Surrogate-model predictions

When Co migration by the interstitial mechanism in ZrO2 (P21/c) (monoclinic, charge +2) is calculated with surrogate DFT (r2SCAN), the migration barrier is 3.2 eV.
When the Li-Cl pair (Li_Al–Cl_i) in θ-aluminum(III) oxide (C2/m) is calculated with ML-estimated hybrid DFT (HSE06) (remark: shallow levels aren't counted), the trap level Et − Ev (-1/-2) is 3.81 eV.
When the C-Cr pair (C_N–Cr_i) in w-aluminium nitride is calculated with estimated hybrid DFT (HSE06), the pairing energy for EF at the CBM (positive means attraction) is 0.34 eV.
We ran surrogate DFT (r2SCAN) on Au hopping between interstitial positions in ordered zinc-blende In0.5Ga0.5As (P-4m2) (1- charge state) and found that its migration barrier is 0.57 eV.
When migration of the K_Si–V_Si pair in orthorhombic nickel monosilicide (Pnma) is calculated with ML-estimated DFT (r2SCAN), the migration barrier is 2.11 eV.
When the Ba-C pair (Ba_In–C_i) in c-diindium trioxide is calculated with ML-hybrid DFT (HSE06), the pairing energy for Fermi level at the host's own trapped hole's level (positive means attraction) is 1.14 eV.
When Al on Si's site next to S on N's site in β-Si3N4 (P63/m) is calculated with ML-hybrid DFT (HSE06), the pairing energy for Al_Si^-1 + S_N^-1 -> (Al_Si–S_N)^-2 (positive means attraction) is -0.37 eV.
We ran ML-predicted hybrid DFT (HSE06) on Cl on C's site next to K on C's site in 4H-SiC (P63mc) (remark: shallow levels aren't counted) and found that its trap level Et − Ev (+5/+4) is 0 eV.
When migration of the O_C–V_C pair in diamond-cubic carbon (Fd-3m) (2+ charge state) is calculated with ML-DFT (r2SCAN), the migration barrier is 6.4 eV.
We ran ML-estimated hybrid DFT (HSE06) on a Cu-on-B substitution adjacent to a C-on-N substitution in boron nitride (BN) (F-43m) (remark: shallow levels aren't counted) and found that its trap level Et − Ev (0/-1) is 1.45 eV.
We ran estimated hybrid DFT (HSE06) on the Cl-Co pair (Cl_O–Co_i) in B4 zinc monoxide (remark: shallow levels aren't counted) and found that its trap level Et − Ev (+3/+2) is 0.7 eV.
When I on O's site next to Nb on Hf's site in HfO2 (Pca21) is calculated with ML-estimated hybrid DFT (HSE06), the pairing energy for I_O^-1 + Nb_Hf^-1 -> (I_O–Nb_Hf)^-2 (positive means attraction) is 1 eV.
When Zr on Ga's site next to interstitial Ni in β-Ga2O3 (C2/m) is calculated with ML-hybrid DFT (HSE06), the pairing energy for Zr_Ga^+1 + Ni_i^0 -> (Zr_Ga–Ni_i)^+1 (positive means attraction) is 0.07 eV.
When F on N's site next to Te on N's site in wurtzite GaN (P63mc) is calculated with estimated hybrid DFT (HSE06) (remark: shallow levels aren't counted), the trap level Et − Ev (+3/+1) is 1.91 eV.
We ran estimated DFT (r2SCAN) on Al migration by the interstitial mechanism in GeO2 (P42/mnm) (rutile, charge +1) and found that its migration barrier is 1.64 eV.
When I on O's site next to Te on O's site in rutile TiO2 (P42/mnm) is calculated with ML-predicted hybrid DFT (HSE06), the pairing energy for I_O^+1 + Te_O^+6 -> (I_O–Te_O)^+7 (positive means attraction) is -0.09 eV.
When Te on Si's site next to interstitial Na in diamond cubic Si (Fd-3m) is calculated with ML-predicted hybrid DFT (HSE06), the pairing energy for neutral pair from neutral constituents (positive means attraction) is 0.41 eV.
We ran surrogate DFT (r2SCAN) on migration of the Se_Te–V_Te pair in zinc-blende cadmium(II) telluride (F-43m) (neutral charge state) and found that its migration barrier is 1.62 eV.
When migration of the Ga_Be–V_Be pair in wurtzite beryllium monoxide (P63mc) (1- charge state) is calculated with ML-DFT (r2SCAN), the migration barrier is 1.99 eV.
We ran ML-predicted hybrid DFT (HSE06) on the vacancy-O pair (V_Hf–O_i) in ordered Hf0.5Zr0.5O2 (Pc) (atomically ordered alloy) and found that its pairing energy for EF at midgap (positive means attraction) is 0.33 eV.
When Sc on Y's site next to Sr on Y's site in cubic Y2O3 (Ia-3) is calculated with ML-estimated hybrid DFT (HSE06), the pairing energy for Sc_Y^0 + Sr_Y^0 -> (Sc_Y–Sr_Y)^0 (positive means attraction) is 0.43 eV.
When Lu on Si's site next to interstitial Cu in α-quartz SiO2 (P3221) is calculated with ML-predicted hybrid DFT (HSE06), the pairing energy for neutral pair from neutral constituents (positive means attraction) is 6.17 eV.
We ran ML-hybrid DFT (HSE06) on N on S's site next to interstitial O in 2H-MoS2 (P63/mmc) (remark: shallow levels aren't counted) and found that its trap level Et − Ev (0/-1) is 0.35 eV.
We ran ML-hybrid DFT (HSE06) on the P-Ta pair (P_Si–Ta_Si) in sinoite (disilicon dinitride oxide) and found that its pairing energy for P_Si^+1 + Ta_Si^+1 -> (P_Si–Ta_Si)^+2 (positive means attraction) is -0.38 eV.
We ran ML-estimated hybrid DFT (HSE06) on the Cl-N pair (Cl_i–N_i) in zinc-blende indium monophosphide and found that its pairing energy for EF at midgap (positive means attraction) is 1.11 eV.
We ran ML-estimated hybrid DFT (HSE06) on the F-Te pair (F_As–Te_As) in zinc-blende gallium monoarsenide and found that its pairing energy for F_As^+2 + Te_As^+1 -> (F_As–Te_As)^+3 (positive means attraction) is -0.35 eV.
We ran ML-DFT (r2SCAN) on B hopping between interstitial positions in ordered zinc-blende Si0.5Ge0.5 (F-43m) (3+ charge state) and found that its migration barrier is 0.61 eV.
When S hopping between interstitial positions in zinc-blende ZnSe (F-43m) (2+ charge state) is calculated with ML-predicted hybrid DFT (HSE06), the migration barrier is 1.09 eV.